1. Al0.125Ga0.875As/AlP on InP(001): ML-HSE06 + SOC (remark: this method failed a lab check) electron barrier from Al₀.₁₂₅Ga₀.₈₇₅As into AlP -0.08 eV
2. cubic zirconium nitride (100)/orthorhombic lanthanum borate (011) interface: ML-r2SCAN+rVV10 with HSE06 band edges (remark: this method failed a lab check) n-type SBH 1.47 eV
3. CaLa2Sn9 [P4/mmm], (100) surface: ML-r2SCAN meta-GGA E_vac − EF 3.82 eV
4. HgLi₄TeO₆ [C2, No. 5], Mg_{Te} center: ML-r2SCAN with HSE06 band edges (remark: further charges may be stable) (0/1-) CTL above the VBM 0.80 eV
5. ML WSi₂N₄ contacted by copper(111): ML-r2SCAN+rVV10 work per unit area to rigidly separate the interface 0.45 J/m²
6. HgAg₂GaGeSe₅ [I-42m, No. 121]: ML-HSE06 hybrid DFT predicted E_gap 0.00 eV
7. Bi24V2O41 [P222]: ML-DFT (PBEsol) bulk modulus 56 GPa
8. Ta2V2C3 [C2/m], (31-1) surface: ML-r2SCAN meta-GGA E_vac − EF 3.92 eV
9. lead hafnate/potassium tantalate heterostructure, pseudomorphic on PrScO₃(001): an ML model of a dielectric-dependent hybrid + SOC (remark: this method failed a lab check) electron barrier from PbHfO₃ into KTaO₃ -0.50 eV
10. Fe₅MnB₃ [P4/mbm, No. 127]: ML-r2SCAN meta-GGA modulus of rigidity (G) 134 GPa
11. Al [P6₃/mmc, No. 194], dilute Ru solute: ML-r2SCAN meta-GGA E_sol relative to the pure solute element -1.83 eV
12. Fm-3m ScSe(100) on Pnna GeAsSe(001): ML-r2SCAN+rVV10 with HSE06 band edges (remark: this method failed a lab check) n-type SBH 0.68 eV